A fitted model's guesses for materials that may not exist:

Crystal & Space group & Functional & Birefringence at 589 nm \\
\hline
Fr2Co2PdS4 & C2/m & ML-r2SCAN shifted to the HSE06 gap & 0.77 \\
trigonal Zn$_{7}$Ni$_{5}$O$_{12}$ & P3m1 & ML-r2SCAN+U shifted to the HSE06 gap & 0.0126 \\
monoclinic KNaSi$_{2}$O$_{5}$ & C2/m & ML-r2SCAN shifted to the HSE06 gap & 0.0161 \\
C13H16ClNSeS & P-1 & ML-r2SCAN+rVV10 shifted to the HSE06 gap & 0.35 \\
triclinic C$_{10}$H$_{8}$F$_{2}$N$_{2}$Se$_{2}$Si & P-1 & ML-r2SCAN+rVV10 shifted to the HSE06 gap & 0.81 \\
triclinic Ta(HCl$_{2}$)Cl$_{4}$ & P-1 & ML-r2SCAN+rVV10 shifted to the HSE06 gap & 0.143 \\
triclinic C$_{10}$H$_{5}$Cl$_{2}$NO$_{2}$ & P-1 & ML-r2SCAN+rVV10 shifted to the HSE06 gap & 0.68 \\
tetragonal K$_{3}$Zn$_{2}$Fe$_{2}$CoO$_{8}$ & I-42m & ML-r2SCAN shifted to the HSE06 gap & 0.084 \\
orthorhombic Be$_{4}$Al$_{4}$C$_{5}$ & Pmc2$_{1}$ & ML-r2SCAN shifted to the HSE06 gap & 0.176 \\
triclinic PdSe$_{2}$Br$_{6}$ & P-1 & ML-r2SCAN+rVV10 shifted to the HSE06 gap & 0.70 \\
Sb2Se2S & C2/m & ML-r2SCAN shifted to the HSE06 gap & 1.31 \\
BaSe3S6 & Cmc21 & ML-r2SCAN+rVV10 shifted to the HSE06 gap & 0.87 \\